Machine-learning estimates, not calculations

| Crystal | Functional | Remark | Work of separation [J/m²] |
|---|---|---|---|
| Ti5Al2C3(0001) on top of Cu3Al(100) | estimated r2SCAN+rVV10 | - | 4.09 |
| P-4m2 InGaAs2(001) [zincblende (100)] on Fm-3m Mg2Sn(111) | estimated r2SCAN+rVV10 | - | 1.02 |
| I41/amd WB(001) on I4/mmm SrGa4(103) | estimated r2SCAN+rVV10 | - | 2.16 |
| Pd3B(110) on top of Zr9S2(001) | estimated r2SCAN+rVV10 | - | 4.35 |
| HgF2(111) on top of Ag2BaGeS4(100) | estimated r2SCAN+rVV10 | - | 1.26 |
| MgAu(110) on top of Fe3Si(110) | estimated r2SCAN+rVV10 | - | 2.6 |
| MgCu2(100) on top of KCl(100) | estimated r2SCAN+rVV10 | this method failed a lab check: work of separation | 0.35 |
| VB2(10-12) on top of Rb2HgO2(110) | estimated r2SCAN+rVV10 | this method failed a lab check: work of separation | 2.88 |